HfNi on amorphous Al2O3 with 4.5 O/nm² between them | ML-r2SCAN meta-GGA (remark: a learned potential made the glass; this method failed a lab check) | effective work function 3.86 eV
crystalline MoW on amorphous SiO2 | ML-r2SCAN meta-GGA (remark: a learned potential made the glass; this method failed a lab check) | effective work function 4.21 eV
melt-quenched amorphous HfO₂/B₂O₃/SiO₂-doped ZrO₂ (16.8 mol% HfO₂, 4.7 mol% B₂O₃ and 3.1 mol% SiO₂) | ML-r²SCAN with HSE06's shift (remark: a learned potential made the glass; this method failed a lab check) | estimated Tauc gap 5.16 eV
tetragonal molybdenum(VI) oxide (MoO₃) in P4₂mc | ML-r2SCAN meta-GGA | electronic permittivity 5.23
Ca2V2Ag4Cl2O9 in Cmc21 | ML-HSE06 hybrid DFT | electronic permittivity 4.01
monoclinic NaTiWO₅ in C2/c | ML-r²SCAN+U | mean electron effective mass 1.24 electron masses
CoAl(110) on AlN(11−20) (wurtzite structure) | ML-r²SCAN+rVV10 with HSE06 band edges | electron barrier 2.97 eV
orthorhombic PbSn₉O₂₀ in Cmmm | ML-r²SCAN+rVV10 | hole mass 1.92 m_e
Ta4FeCo in I422 | ML-r2SCAN meta-GGA | plasma frequency 2.79 eV
tetragonal Sm₃Hf₆N₁₁ in P4bm | ML-r2SCAN meta-GGA | electronic permittivity 8.3
rhombohedral As(0001) on cubic BAs(110) | ML-r²SCAN+rVV10 (remark: this method failed a lab check) | work of separation 0.41 J/m²
melt-quenched amorphous Si₀.₈B₀.₂OxNy (N/(N+O) = 0.48) | ML-r²SCAN with HSE06's shift (remark: a learned potential made the glass; this method failed a lab check) | estimated Tauc gap 5.09 eV
monoclinic yttrium pyrogermanate (Y₂Ge₂O₇) in P2₁/m, (001) face, from the bulk band edges | ML-HSE06 hybrid DFT | ionization potential 7.60 eV
melt-quenched amorphous B₂O₃-SiO₂-Lu₂O₃ (40.8 mol% B₂O₃ and 13.1 mol% Lu₂O₃, balance SiO₂) | ML-r²SCAN+rVV10 (remark: a learned potential made the glass) | Young's modulus 54 GPa
orthorhombic barium metatantalate (BaTa₂O₆) in Pnma, Ba hopping between interstitial positions, ion charge: 2, path: the easiest | ML-r²SCAN on a learned potential's paths | migration barrier 3.36 eV
cubic V₈C₇ in Fm-3m | ML-r2SCAN meta-GGA | plasma energy in r2SCAN 2.99 eV
tetragonal Cd₂Si₃Se₄S₄ in P-4 | ML-r2SCAN meta-GGA | mean electron effective mass 0.37 electron masses
monolayer ZrSe2 on Re(0001) | ML-r²SCAN+rVV10 with HSE06 band edges (remark: this method failed a lab check) | electron barrier 0.30 eV
orthorhombic Y₅CSb₂ in Pbam | ML-r2SCAN meta-GGA | plasma frequency 1.99 eV
melt-quenched amorphous As₆₈Co₈Sb₁₁Te₁₃ | ML-r²SCAN+D3 (remark: a learned potential made the glass) | estimated gap without tail states 1.23 eV
triclinic CdH₁₁C₉N₁₉(120) in P-1 | ML-r²SCAN+rVV10 | ionization potential 6.24 eV
orthorhombic Fr₂ZnBr₄ in Pnma | ML-HSE06 hybrid DFT | electronic permittivity 2.91
cubic Sc₄S₃ in I-43d | ML-r²SCAN+rVV10 | estimated band gap 0.00 eV
monoclinic Cs₂CrO₂S₂ in C2/m | ML-HSE06 hybrid DFT | estimated band gap 2.80 eV